Machine-learning estimates, not calculations

ML-HSE06 run on monoclinic HfO2, substitutional Ti on the Hf sublattice beside Na at a Hf site finished: binding energy (positive if they attract) (Na_Hf(+1) + Ti_Hf(0) → Na_Hf–Ti_Hf(+1)) = 0.37 eV
estimated HSE06 run on wurtzite ZnO, As_Zn-H_i complex (remark: shallow levels aren't counted) finished: thermodynamic charge transition level (+4/+2) from the valence band = 0.71 eV
surrogate HSE06 run on 4H-SiC, boron in place of one carbon atom paired with a Li_i interstitial finished: binding energy (positive if they attract) (Fermi level at the valence band's top) = 0.53 eV
estimated HSE06 run on α-Al2O3, Si_Al-Cu_i complex (remark: shallow levels aren't counted) finished: CBM-referenced depth of ε(+2/0) = 2.23 eV
ML-estimated HSE06 run on HfZrO4 [Pc], complex of one Sc atom in place of a host Zr atom and substitutional Re on the Zr site at nearest-neighbour separation, an ordered alloy finished: binding energy of the pair in charge state -4 = -0.3 eV
ML-predicted HSE06 run on monoclinic Ga2O3, F interstitial with substitutional Ge on the Ga site as its nearest neighbour (remark: shallow levels aren't counted) finished: transition level above valence band (+2/+1) = 0.21 eV
ML-HSE06 run on HfSiO4 [I41/amd], Si interstitial beside Cl substituting for O (remark: shallow levels aren't counted) finished: transition level below conduction band (+3/+1) = 3 eV
surrogate HSE06 run on alpha-quartz SiO2 [P3221], nearest-neighbour configuration of the Na interstitial and F at a site normally held by O finished: energy lowering upon pairing, F_O(-1) + Na_i(+1) → F_O–Na_i(0) = 1.71 eV
ML-estimated HSE06 run on rhombohedral LaAlO3, Hf on Al's site next to Nb on La's site finished: binding energy (positive if they attract) (Hf_Al(+1) + Nb_La(0) → Hf_Al–Nb_La(+1)) = 0.38 eV
ML-HSE06 run on wurtzite AlN [P63mc], Mg on Al's site next to interstitial O (remark: shallow levels aren't counted) finished: thermodynamic +1/0 level above the valence band = 0.42 eV
ML-estimated HSE06 run on C [Fd-3m], Te hopping via vacancies, diamond-cubic, on C's site, paired with a vacancy of C, charge +2 finished: diffusion barrier = 11.18 eV
ML-HSE06 run on h-BN, complex of a W atom occupying a B site and a Ni interstitial finished: binding energy (positive if they attract) (between neutral defects) = 2.15 eV
surrogate HSE06 run on wurtzite GaN [P63mc], nearest-neighbor pair of a vacancy on the gallium site and a W_Ga substitution finished: charge-conserving binding energy for W_Ga(+1) + v_Ga(-2) → W_Ga–v_Ga(-1) = 2.87 eV
ML-predicted HSE06 run on diamond cubic Si [Fd-3m], interstitial C beside substitutional P on the Si sublattice finished: charge-neutral pair binding energy = 0.99 eV
surrogate HSE06 run on In2O3 [Ia-3], interstitial Sn [+2], bixbyite finished: long-range migration barrier = 1.38 eV
ML-predicted HSE06 run on ceria (CeO2) [Fm-3m], interstitial C paired with Sn on the Ce sublattice at nearest-neighbour distance finished: binding energy of the complex formed via Sn_Ce(0) + C_i(+2) → Sn_Ce–C_i(+2) = 1.25 eV